These calculated values have been blurred a little, so none is exact.

Within the approximate HSE06 hybrid DFT approximation, the metastable (-/2-) level's depth below the conduction band minimum for a Si atom occupying a Hf lattice site paired with a Si atom occupying a Hf lattice site in HfO$_{2}$ (Pca2$_{1}$) takes the value about 2.38 eV.
Applied to a vacancy of Sc next to interstitial H in cubic Sc2O3 (Ia-3), approximate HSE06 hybrid DFT gives the metastable (3-/4-) level's depth below the conduction band minimum as 1.70 eV.
Estimated metastable (-/2-) level's depth below the conduction band minimum for a Ga atom occupying a Hf lattice site paired with an Al atom occupying a Hf lattice site in ordered Hf$_{0.5}$Zr$_{0.5}$O$_{2}$ (Pc, long-range-ordered alloy) (approximate HSE06 hybrid DFT): about 4.4 eV.
Applied to a Cd atom occupying a Ga lattice site paired with a Be atom occupying a Ga lattice site in GaN, approximate HSE06 hybrid DFT gives the metastable (0/-) level's depth below the conduction band minimum as about 2.69 eV.
For In on Sn's site next to N on O's site in rutile SnO2 (P42/mnm), the metastable (3+/2+) level's depth below the conduction band minimum at the approximate HSE06 hybrid DFT level of theory is 1.2 eV.
We consider a H interstitial paired with a La atom occupying an Al lattice site in alpha-Al$_{2}$O$_{3}$, for which the approximate HSE06 hybrid DFT metastable (0/-) level's depth below the conduction band minimum is about 3.18 eV.
At the approximate HSE06 hybrid DFT level, the metastable (2-/3-) level's depth below the conduction band minimum for an O self-interstitial paired with an O self-interstitial in cubic Y$_{2}$O$_{3}$ (Ia$\bar{3}$) is 1.8 eV.
[approximate HSE06 hybrid DFT] The metastable (+/0) level's depth below the conduction band minimum for Al on Si's site next to a vacancy of N in β-Si3N4 (P63/m) is 5.99 eV.
Approximate HSE06 hybrid DFT puts the metastable (0/-) level's depth below the conduction band minimum for Si on Ga's site next to a vacancy of Ga in InGaZnO4 (P2/m, an ordered alloy) (remark: Si_Ga–v_Ga can rearrange into a lower defect) at about 1.52 eV.
Using approximate HSE06 hybrid DFT, we find that the metastable (0/-) level's depth below the conduction band minimum for Al on Zr's site next to La on Zr's site in monoclinic ZrO2 (P21/c) (remark: the host may rearrange around Al_Zr–La_Zr(0)) is 3.7 eV.
Approximate HSE06 hybrid DFT metastable (2-/3-) level's depth below the conduction band minimum for a Zr-site vacancy paired with a Cl atom occupying an O lattice site in baddeleyite (ZrO$_{2}$) (remark: Cl_O–v_Zr can rearrange into a lower defect): about 3.11 eV.
If you need the metastable (0/-) level's depth below the conduction band minimum for a Zn atom occupying an Al lattice site paired with a C atom occupying an O lattice site in α-Al$_{2}$O$_{3}$ (R$\bar{3}$c), approximate HSE06 hybrid DFT gives about 4.91 eV.
The approximate HSE06 hybrid DFT number for the metastable (2-/3-) level's depth below the conduction band minimum of a Ga-site vacancy paired with a S atom occupying an O lattice site in monoclinic Ga$_{2}$O$_{3}$ (remark: S_O–v_Ga can rearrange into a lower defect) is 1.4 eV.
The table lists the approximate HSE06 hybrid DFT metastable (2-/3-) level's depth below the conduction band minimum for a Ge-site vacancy paired with a F atom occupying an O lattice site in alpha-quartz GeO$_{2}$ (remark: F_O–v_Ge(-3) may not be converged; F_O–v_Ge can rearrange into a lower defect) as about 1.42 eV.
The approximate HSE06 hybrid DFT prediction for the metastable (-/2-) level's depth below the conduction band minimum of a F interstitial paired with an Y atom occupying a Zr lattice site in monoclinic ZrO$_{2}$ (P2$_{1}$/c) (remark: Y_Zr–F_i can rearrange into a lower defect) is about 3.38 eV.
In approximate HSE06 hybrid DFT, the metastable (+/0) level's depth below the conduction band minimum associated with a Sn atom occupying a Hf lattice site paired with a C atom occupying an O lattice site in monoclinic HfO$_{2}$ is about 2.16 eV.
The approximate HSE06 hybrid DFT metastable (3+/2+) level's depth below the conduction band minimum for C on O's site next to Sr on Hf's site in HfZrO4 (Pc, an ordered alloy) (remark: the host may rearrange around C_O–Sr_Hf(+2)) is about 3.45 eV.
